Calculated results with some random noise added

At the approximate HSE06 level, W replacing a Hf atom beside C replacing an O atom in baddeleyite-type HfO2 (remark: C_O–W_Hf can rearrange into a lower defect) shows a (-2/-3) level measured from the valence band maximum of 4.92 eV.